β-(In0.125Ga0.875)2O3/β-Al1.25In0.5Ga0.25O3 heterostructure, coherently strained to (001)-oriented β-Ga2O3
functional: an ML model of a dielectric-dependent hybrid+SOC
remark: this method failed a lab check
electron barrier from the first layer into the second: 0.59 eV

a-B11Co6Fe83
functional: ML-r2SCAN
remark: a learned potential made the glass
density: 7.55 g/cm³

Fm-3m BaF2(110) on C2/m Ga2O3(100)
functional: ML-r²SCAN+rVV10 with HSE06 band edges
valence offset (film less substrate): -1.91 eV

AuV7Sn16F48 (P1)
functional: ML-r²SCAN+rVV10
shear modulus: 14.0 GPa

SiMoO4 (I41md)
functional: ML-HSE06
electronic permittivity: 5.96

ZnCdSe (62.5% Zn)/In0.6875Ga0.3125As0.375P0.625 heterostructure, coherently strained to (001)-oriented GaAs
functional: ML-HSE06+SOC
remark: this method failed a lab check
hole barrier from the first layer into the second: -0.61 eV

InAs0.75P0.25/Al0.5625Ga0.4375As on AlAs0.9375Sb0.0625(001)
functional: ML-HSE06+SOC
remark: this method failed a lab check
hole barrier from the first layer into the second: 0.46 eV

La3CuAs2Te2 (Fdd2)
functional: ML-HSE06
formation energy: -1.56 eV per atom

MgPdCl6 (P-31c)
functional: ML-r²SCAN+U
hole mass: 4.3 m_e

InAs/In0.3125Al0.6875As0.9375P0.0625 on InP(001)
functional: ML-HSE06+SOC
remark: this method failed a lab check
electron barrier from the first layer into the second: 0.98 eV

Si2Bi8Pd7PtAu14 (Cmm2), (2 0 1) surface plane
functional: ML-r2SCAN
work function: 4.54 eV

glassy S30Sb13Sn9Te48
functional: ML-r²SCAN+rVV10
remark: a learned potential made the glass
density: 5.07 g/cm³

Cd2TeSe (I-42d)
functional: ML-r2SCAN
mean lattice thermal conductivity with one isotope of each element at 300 K by the Boltzmann equation in r2SCAN: 4.1 W/(m K)

YIrAl2 (Cmcm)
functional: ML-r2SCAN
bulk modulus: 105 GPa

a-SiO2/a-HfO2 interface with Ag–Mg oxide interlayer (cation ratio 50:50, total cation dose 10.9×10¹⁴ cm⁻²)
functional: ML-r2SCAN
remark: a learned potential made the glass; this method failed a lab check; the HfO2 is largely crystalline
threshold shift: -0.789 V

Pb(001) on MoO2(010) (tugarinovite structure)
functional: ML-r²SCAN+rVV10
remark: this method failed a lab check
work of separation: 0.52 J/m²